Estimates for ideal, clean interfaces

- Na(110)/InSe(0001) (P-6m2) stack: ML-predicted r2SCAN+rVV10 (remark: this method failed a lab check: work of separation) work of separation per unit area 0.64 J/m²
- Ir(100)/La2O2S(0001) stack: ML-predicted r2SCAN+rVV10 (remark: this method failed a lab check: work of separation) work of separation per unit area 1.64 J/m²
- P4/mmm BaNb4O6(001) on Fm-3m YSb(100): ML-predicted r2SCAN+rVV10 work of separation per unit area 1.45 J/m²
- CuAlS2(110)/LaCuOS(101) stack: ML-predicted r2SCAN+rVV10 work of separation per unit area 0.85 J/m²
- Ca(100)/Y3Ge5(001) stack: ML-predicted r2SCAN+rVV10 work of separation per unit area 1.93 J/m²
- P63/mmc AlTi4N3(0001) on P212121 GeF2(101): ML-predicted r2SCAN+rVV10 (remark: this method failed a lab check: work of separation) work of separation per unit area 2.58 J/m²
- ThTe(110)/CoSi2(110) stack: ML-predicted r2SCAN+rVV10 work of separation per unit area 2.77 J/m²
- Sr3SiO(100)/ZnAl2S4(110) stack: ML-predicted r2SCAN+rVV10 work of separation per unit area 1.36 J/m²
- LiOH(001)/t-ZrO2(001) stack: ML-predicted r2SCAN+rVV10 work of separation per unit area 0.74 J/m²
- Y2C(10-14)/IrSi(011) stack: ML-predicted r2SCAN+rVV10 work of separation per unit area 3.17 J/m²
- P63/mcm Zr5Al3C(10-10) on Fm-3m Th(110): ML-predicted r2SCAN+rVV10 work of separation per unit area 2.4 J/m²
- WTe2(001)/Nb(110) stack: ML-predicted r2SCAN+rVV10 work of separation per unit area 1.62 J/m²
- Pm-3m ErMg(110) on I4/mcm CuAl2(101): ML-predicted r2SCAN+rVV10 work of separation per unit area 2.49 J/m²
- cubic NbN(100)/Mo3Al2C(100) stack: ML-predicted r2SCAN+rVV10 work of separation per unit area 3.68 J/m²
- W2B(101)/CrB4(101) stack: ML-predicted r2SCAN+rVV10 work of separation per unit area 4.55 J/m²
- LaS(100)/LiGa(100) stack: ML-predicted r2SCAN+rVV10 work of separation per unit area 1.42 J/m²
- LaTe(100)/YbIn(111) stack: ML-predicted r2SCAN+rVV10 work of separation per unit area 1.18 J/m²
- Mo3Al2C(100)/ErSb(100) stack: ML-predicted r2SCAN+rVV10 work of separation per unit area 2.29 J/m²
- ZnSe(110)/RbHoO2(10-11) stack: ML-predicted r2SCAN+rVV10 work of separation per unit area 0.74 J/m²
- PrOCl(001)/Sb2Se3(101) stack: ML-predicted r2SCAN+rVV10 work of separation per unit area 0.25 J/m²
- PdAs2(100)/InGaAs2(001) [zincblende (100)] stack: ML-predicted r2SCAN+rVV10 (remark: this method failed a lab check: work of separation) work of separation per unit area 1.16 J/m²
- Bi2GeO5(100)/Cu2ZnSnS4(001) stack: ML-predicted r2SCAN+rVV10 work of separation per unit area 0.86 J/m²
- α-W(110)/Lu(0001) stack: ML-predicted r2SCAN+rVV10 work of separation per unit area 3.99 J/m²
- Rh(001)–Si-terminated RuSi(111) interface: ML-predicted r2SCAN+rVV10 (remark: this method has passed no lab check, and failed one on pairs that react) interface separation energy 4.88 J/m²